Estimates for ideal, clean interfaces

- Cmcm TiSi2(010) on Fm-3m LiF(100): estimated r2SCAN+rVV10 (remark: this method failed a lab check: work of separation) work of separation 0.65 J m⁻²
- Cu(001) on Ga-ended Ti2GaC(0001) (211 MAX structure): estimated r2SCAN+rVV10 (remark: this method has passed no lab check, and failed one on pairs that react) work of separation 3.19 J m⁻²
- Na(100)/NbIr3(110): estimated r2SCAN+rVV10 work of separation 2.01 J m⁻²
- MgWO4(010)/NaTlO2(10-14): estimated r2SCAN+rVV10 work of separation 0.73 J m⁻²